The numbers that follow are not calculations or measurements: all are machine-learned estimates of what the specified method would give. Some random noise has been added.

ML-hybrid DFT (HSE06) | the Cr_{i}–Au_{Ge} pair in zinc-blende SiGe (modeled as an ordered alloy) | E_bind for neutral defects (isolated defects minus complex) | 1.85 eV
In the case of Na(110) on ZrO2(210) (polar orthorhombic hafnia structure) with 6.9 atoms of oxygen per square nanometre between them (remark: not checked against measurements), the relaxed separation energy per unit area from ML-DFT (r2SCAN) is about 0.4 J m-2.
ML-hybrid DFT (HSE06) puts the pairing energy (energy released on pairing) for neutral defects for a complex of a La substitutional on Si and interstitial H (La(Si)–H(i)) in zincblende Si0.5Ge0.5 (compositionally ordered alloy) at 2.3 eV.
Checked the ML-hybrid DFT (HSE06) complex binding energy (energy released on pairing) for neutral pair from neutral constituents for a pair made of vanadium in an interstitial position and vanadium in an interstitial position in diamond-cubic Ge (Fd-3m, cubic) and got 2.2 eV.
When a substitutional silicon atom at the interface of Ge(001) with an overlayer of CoSi2 (remark: an idealized interface) is treated with ML-DFT (r2SCAN), the segregation energy (final minus initial energy as the dopant leaves the semiconductor interior for the best interface site) is about -0.13 eV.
With the ML-hybrid DFT (HSE06) functional, the binding energy of the complex for neutral pair from neutral constituents (positive = bound) for Cu on Si's site next to Pt on Si's site in diamond cubic Si (Fd-3m) works out to 0.7 eV.
The ML-hybrid DFT (HSE06) value of the Eb (positive = bound) for neutral pair from neutral constituents for a pair made of a Sc-for-Ge substitution and a N interstitial defect in zinc-blende SiGe (F-43m, no. 216, alloy in an ordered configuration) is 2.4 eV.
Estimated complex binding energy for neutral pair from neutral constituents (positive means attraction) for interstitial Fe complexed with Zr incorporated on the Ge sublattice in zinc-blende Si0.5Ge0.5 (ordered alloy phase) (ML-hybrid DFT (HSE06)): 2.1 eV.
Method: ML-r2SCAN+rVV10; property: interfacial work of separation (both surfaces relaxed, impurity retained by the one that binds it more strongly); structure: Au(111) on TaSi2(11-21) (C40 type) with chlorine at 6.1 atoms per nm² between them (remark: this method has passed no lab check, and failed one on pairs that react); value: 0.37 J m-2.
System: the silicon-zirconium pair (Si_As–Zr_i) in AlAs; functional: ML-hybrid DFT (HSE06); pairing energy (> 0 is attractive) for neutral pair from neutral constituents: about 2.54 eV.
Our ML-r2SCAN+rVV10 estimate of the work of separation (relaxed separated slabs minus the joined interface, per unit area, with the impurity on its preferred side) for the Ni(001)/TiN(001) (rock salt type) boundary decorated with an amount of oxygen equivalent to 0.38 ML (remark: this method has passed no lab check, and failed one on pairs that react) is 1.8 J m-2.
The dopant segregation energy (positive if the dopant prefers the semiconductor interior to every interface site) for substitutional aluminum at the buried interface of BaGe (relaxed from COD 2311050)-covered Si(111) (remark: an idealized interface), according to ML-DFT (r2SCAN), is -1.15 eV.
If you need the pairing energy (neutral pair from neutral constituents, energy cost of separating the pair) for S_{As}–Pd_{i} in zinc-blende gallium arsenide, ML-hybrid DFT (HSE06) gives 0.94 eV.
For the scandium interstitial where VPt2 meets Si(110) (remark: an idealized interface), ML-DFT (r2SCAN) gives the interface segregation energy (referenced to the dopant inside the semiconductor, negative if the best interface site attracts it) as -2.92 eV.
Note that the ML-r2SCAN+rVV10 work of adhesion (energy per area to part the interface into relaxed surfaces, leaving the impurity where the energy is lower) for the Tl(0001)/PtSi(011) (MnP type) interface after the addition of a sheet density of 1.0e15 hydrogen atoms per cm² (remark: this method has passed no lab check, and failed one on pairs that react) is about 0.8 J m-2.
